Machine-learning estimates, not calculations

WC-type MoP(101̄1)/cubic RhSi(100) by ML-r2SCAN+rVV10 -> ideal work of separation (W_sep) 3.1 J m-2
Fm-3m Au(111) on Pnma Pd3B(001) by ML-r2SCAN+rVV10 -> ideal work of separation (W_sep) 2.5 J m-2